CrHfSbO$_{6}$(0001) slab (P-31c) by ML-r2SCAN+U => E$_{surf}$ 1.38 J/m²
TiN(001) coating on Re-terminated ReB$_{2}$(0001) (rhenium diboride type) by ML-r2SCAN+rVV10 (remark: this method failed a lab check) => ideal work of separation 2.80 J/m²